Estimates for ideal, clean interfaces

| compound | theory | remark | result |
|---|---|---|---|
| I-42d AgAlTe2(110) on I4/mmm Ba2PbO4(110) | ML-r2SCAN+rVV10 | - | work of separation (WoS) 1.2 J m-2 |
| NiF2(100)/CsICl2(10-11) | ML-r2SCAN+rVV10 | - | work of separation (WoS) 0.2 J m-2 |
| Fm-3m TbAs(100) on I41/amd WB(001) | ML-r2SCAN+rVV10 | - | work of separation (WoS) 2 J m-2 |
| LaMg3(111)/ZrTe(10-10) | ML-r2SCAN+rVV10 | - | work of separation (WoS) 1.3 J m-2 |
| Pnma CuSbS2(001) on Cmcm SnSe(010) | ML-r2SCAN+rVV10 | - | work of separation (WoS) 0.4 J m-2 |
| Cu3Au(111) on GeO2(101) (rutile structure) | ML-r2SCAN+rVV10 | this method failed a lab check: a work of adhesion's change between two substrates | interfacial cleavage energy 1.4 J m-2 |
| c-BN(110)/TbN(100) | ML-r2SCAN+rVV10 | - | work of separation (WoS) 1.1 J m-2 |
| HgIn(01-12)/ThIr5(10-10) | ML-r2SCAN+rVV10 | - | work of separation (WoS) 2.5 J m-2 |
| Sr3SiO5(100)/LiOH(001) | ML-r2SCAN+rVV10 | - | work of separation (WoS) 0.7 J m-2 |
| Be(0001) on top of BiOCl(001) | ML-r2SCAN+rVV10 | this method failed a lab check: a work of adhesion's change between two substrates | interfacial cleavage energy 0.2 J m-2 |
| LaZn5(0001)/hexagonal NbN(10-10) | ML-r2SCAN+rVV10 | - | work of separation (WoS) 2.1 J m-2 |
| Ti(10-10)/ScVO4(110) | ML-r2SCAN+rVV10 | this method failed a lab check: work of separation | work of separation (WoS) 4 J m-2 |
| Pt(111)/Li3P(0001) | ML-r2SCAN+rVV10 | this method failed a lab check: work of separation | work of separation (WoS) 1.9 J m-2 |
| RuO2(100)/LaCuO3(10-14) | ML-r2SCAN+rVV10 | - | work of separation (WoS) 2.5 J m-2 |
| Fm-3m PmPo(100) on P213 CoSi(100) | ML-r2SCAN+rVV10 | - | work of separation (WoS) 2.3 J m-2 |
| Rh(001) on TaN-ended Ta2N(10−11) (ε-Fe2N structure) | ML-r2SCAN+rVV10 | this method has passed no lab check, and failed one on pairs that react | interfacial cleavage energy 4.2 J m-2 |